Machine-learning estimates, not calculations

A complex of Y replacing Ga and La replacing Ga in wurtzite gallium nitride (P63mc) was studied in ML-predicted HSE06 hybrid DFT (remark: shallow levels aren't counted), where its (1+/0) CTL above the VBM equals 0.23 eV.
Within ML-predicted HSE06 hybrid DFT, a complex of an O-site vacancy and P replacing Al in theta-alumina (C2/m) (remark: shallow levels aren't counted) is found to have a (0/1−) CTL above the VBM of 5.45 eV.
A complex of N replacing O and Li replacing Si in zircon-type ZrSiO4 was studied in estimated HSE06 hybrid DFT, where its E_b (energy cost of separating the pair) for Li_Si^{2-} + N_O^{0} -> (Li_Si-N_O)^{2-} equals 1.24 eV.
Within surrogate r2SCAN meta-GGA, W diffusing interstitially in zinc blende gallium phosphide (2+ charge state) is found to have a migration barrier of 1.27 eV.
Within ML-predicted HSE06 hybrid DFT, a complex of F replacing O and B replacing Zr in monoclinic zirconia (P21/c) is found to have an E_b (energy cost of separating the pair) for B_Zr^{0} + F_O^{1+} -> (B_Zr-F_O)^{1+} of 0.5 eV.
Within surrogate r2SCAN meta-GGA, Fe diffusing interstitially in α-quartz silica (neutral charge state) is found to have a migration barrier of 0.26 eV.
Within ML-predicted HSE06 hybrid DFT, a complex of Ca replacing Mo and Ca replacing Mo in molybdenite (molybdenum disulfide) (P63/mmc) (remark: shallow levels aren't counted) is found to have a (0/1−) CTL above the VBM of 0.5 eV.
Within ML-predicted HSE06 hybrid DFT, interstitial Cu next to interstitial O in monoclinic HfO2 (P21/c) (remark: shallow levels aren't counted) is found to have a (3+/2+) CTL above the VBM of 0.64 eV.
A complex of Re replacing W and Re replacing W in 2H-tungsten diselenide was studied in ML-estimated HSE06 hybrid DFT (remark: shallow levels aren't counted), where its (2+/1+) CTL above the VBM equals 0.49 eV.
A complex of a Na interstitial defect and Si at a substitutional site in diamond-cubic germanium (Fd-3m) was studied in estimated HSE06 hybrid DFT, where its E_b (energy cost of separating the pair) for Si_Ge^{0} + Na_i^{1+} -> (Si_Ge-Na_i)^{1+} equals -0.01 eV.
Within estimated HSE06 hybrid DFT, a complex of a Na interstitial defect and Fe replacing Ga in IGZO (P2/m) (ordered arrangement of the alloy atoms) is found to have an E_b (energy cost of separating the pair) for Fe_Ga^{0} + Na_i^{1+} -> (Fe_Ga-Na_i)^{1+} of 0.05 eV.
Within ML-predicted HSE06 hybrid DFT, a complex of Re replacing Zn and Li replacing Zn in wurtzite zinc oxide is found to have an E_b (energy cost of separating the pair) for neutral pair from neutral constituents of 2.98 eV.
Within ML-estimated HSE06 hybrid DFT, Mg on Sc's site next to Te on O's site in cubic Sc2O3 (Ia-3) (remark: shallow levels aren't counted) is found to have a (3+/1+) CTL below the CBM of 4.31 eV.
Zr on Al's site next to interstitial Na in wurtzite AlN (P63mc) was studied in ML-predicted HSE06 hybrid DFT (remark: shallow levels aren't counted), where its (2+/1+) CTL above the VBM equals 3.82 eV.
Zn on Y's site next to interstitial Fe in cubic Y2O3 (Ia-3) was studied in ML-HSE06 hybrid DFT, where its E_b (energy cost of separating the pair) for Zn_Y^{1-} + Fe_i^{3+} -> (Zn_Y-Fe_i)^{2+} equals 2.01 eV.
A complex of Lu replacing Zn and F replacing S in sphalerite (zinc sulfide) was studied in ML-predicted HSE06 hybrid DFT, where its E_b (energy cost of separating the pair) for F_S^{1-} + Lu_Zn^{1+} -> (F_S-Lu_Zn)^{0} equals 1.44 eV.
Within ML-predicted r2SCAN meta-GGA, Se diffusing interstitially in tetragonal strontium titanate (neutral charge state) is found to have a migration barrier of 1.25 eV.
A complex of a F interstitial defect and Fe replacing In in zinc blende indium phosphide was studied in ML-predicted HSE06 hybrid DFT, where its E_b (energy cost of separating the pair) for p-type limit, E_F = E_v equals 0.15 eV.
Within ML-estimated HSE06 hybrid DFT, a complex of a Si interstitial and Ti at a substitutional site in silicon-I is found to have an E_b (energy cost of separating the pair) for Ti_Si^{0} + Si_i^{0} -> (Ti_Si-Si_i)^{0} of 0.81 eV.
B on Si's site next to interstitial N in zinc-blende SiGe (F-43m) (an ordered alloy) was studied in estimated HSE06 hybrid DFT, where its E_b (energy cost of separating the pair) for neutral pair from neutral constituents equals 1.12 eV.
Within ML-estimated HSE06 hybrid DFT, a complex of a Fe interstitial defect and Sc replacing B in cubic boron nitride (remark: shallow levels aren't counted) is found to have a (1+/0) CTL above the VBM of 3.9 eV.
Diffusion of Ca-site Nb via Ca vacancies in fluorite-type calcium fluoride (1+ charge state) was studied in estimated HSE06 hybrid DFT, where its migration barrier equals 2.91 eV.
Within ML-r2SCAN meta-GGA, diffusion of As-site Br via As vacancies in zinc blende gallium arsenide (1- charge state) is found to have a migration barrier of 2.8 eV.
C on Si's site next to Zr on Si's site in beta-Si3N4 (P63/m) was studied in estimated HSE06 hybrid DFT, where its E_b (energy cost of separating the pair) for neutral pair from neutral constituents equals 0.73 eV.